Rough figures, taken from calculations and perturbed at random

Compound	Space group	Case	Method	Remark	Result
monoclinic hafnium dioxide	P21/c	barium–zirconium complex (Ba(Hf)–Zr(Hf))	approximate HSE06	the host may rearrange around Ba_Hf–Zr_Hf(+1); a lower state of Ba_Hf–Zr_Hf(+1) may be missing; the host may rearrange around Ba_Hf–Zr_Hf(0)	(0/1+) defect level above the top of the valence band 0.88 eV
ordered Hf0.5Zr0.5O2	Pc	tantalum–hydrogen complex (Ta(Hf)–H(i)), ordered alloy	approximate HSE06	-	acceptor ionization energy (1-/0) 4.67 eV